1. Y5Al2Zn22Pt2 [P1]: ML-DFT-r2SCAN longitudinal speed of sound 4.5 km/s
2. La3Fe2O10 [C2/m]: ML-r²SCAN+U longitudinal speed of sound 5.5 km/s